## GaN(10-10)–ScIr2 interface
ML-r2SCAN with HSE06 band edges results
remark: this method failed a lab check
electron barrier: 1.29 eV

## TaS2 on AlP(110)
ML-r2SCAN with HSE06 band edges results
remark: this method failed a lab check
electron barrier: 0.77 eV

## GaN(10-10)–Ca5Ge3 interface
ML-r2SCAN with HSE06 band edges results
remark: this method failed a lab check
electron barrier: 1.09 eV

## Ge(110)–RhTe2 interface
ML-r2SCAN with HSE06 band edges results
remark: this method failed a lab check
electron barrier: 0.62 eV

## GaAs(110)–V3Ir interface
ML-r2SCAN with HSE06 band edges results
remark: this method failed a lab check
electron barrier: 0.57 eV

## Si(111)–CrB interface, with Sr segregation
ML-r2SCAN with HSE06 band edges results
remark: this method failed a lab check
electron barrier: 0.32 eV

## CuS2 on GaP(110)
ML-r2SCAN with HSE06 band edges results
remark: this method failed a lab check
electron barrier: 1.17 eV

## diamond(001)–Zn interface
ML-r2SCAN with HSE06 band edges results
remark: this method failed a lab check
electron barrier: 4.66 eV

## V2AlC on GaN(10-10)
ML-r2SCAN with HSE06 band edges results
remark: this method failed a lab check
electron barrier: 0.73 eV

## Si(111)–Ni3B interface, with In segregation
ML-r2SCAN with HSE06 band edges results
remark: this method failed a lab check
electron barrier: 0.58 eV

## H-terminated diamond(110)–WP2 interface
ML-r2SCAN with HSE06 band edges results
remark: this method failed a lab check
electron barrier: 4.91 eV

## SiGe(001)–Mn2Ga5 interface
ML-r2SCAN with HSE06 band edges results
remark: this method failed a lab check
electron barrier: 0.66 eV

## Ga2AsP(001)–YCu5 interface
ML-r2SCAN with HSE06 band edges results
remark: this method failed a lab check
electron barrier: 0.79 eV

## LaZn on 6H-SiC(000-1)
ML-r2SCAN with HSE06 band edges results
remark: this method failed a lab check
electron barrier: 1.99 eV

## LaPt5 on Si(111)
ML-r2SCAN with HSE06 band edges results
remark: this method failed a lab check
electron barrier: 0.68 eV

## GaSb(001)–ScNiGa2 interface
ML-r2SCAN with HSE06 band edges results
remark: this method failed a lab check
electron barrier: 0.25 eV

## β-Ga2O3(-201)–VPd2 interface
ML-r2SCAN with HSE06 band edges results
remark: this method failed a lab check
electron barrier: 0.12 eV

## AlGaN2(10-10)–Ca5Si3 interface
ML-r2SCAN with HSE06 band edges results
remark: this method failed a lab check
electron barrier: 1.86 eV

## c-BN(001)–LaSe interface
ML-r2SCAN with HSE06 band edges results
remark: this method failed a lab check
electron barrier: 3.18 eV

## CoGa3 on AlN(0001)
ML-r2SCAN with HSE06 band edges results
remark: this method failed a lab check
electron barrier: 2.43 eV

## β-Ga2O3(100)–YSn3 interface
ML-r2SCAN with HSE06 band edges results
remark: this method failed a lab check
electron barrier: 0.28 eV

## ZnO(10-10)–Pd2Si interface
ML-r2SCAN with HSE06 band edges results
remark: this method failed a lab check
electron barrier: -0.01 eV

## V3Si on AlN(10-10)
ML-r2SCAN with HSE06 band edges results
remark: this method failed a lab check
electron barrier: 2.45 eV

## Ga2AsSb(001)–RuZn3 interface
ML-r2SCAN with HSE06 band edges results
remark: this method failed a lab check
electron barrier: 0.10 eV